# Neural-network predictions for possibly hypothetical materials

orthorhombic Sc6Ir5Pd (space group #65) / ML-r²SCAN / plasmonic FOM (−Re ε/Im ε) at 633 nm 0.65
orthorhombic Sc3GaO6 (space group #36), at 300 kelvin / ML-r²SCAN / percentage contribution of four-phonon processes to the scattering of heat-carrying phonons 7.1
SrScO2 (space group P21/m) / ML-r²SCAN / reflectivity for light of wavelength 633 nm 29.6 %
monoclinic Tl2Ga15Fe7Cu12Tc2 (space group #8) / ML-r²SCAN / average acoustic velocity 2.47 km s⁻¹